Output of a DFT surrogate for real and hypothetical materials (not first-principles results)

Task: estimate the ML-r2SCAN shifted to the HSE06 gap result for BaNdScO4 (#107).
Answer: birefringence at 589 nm 0.047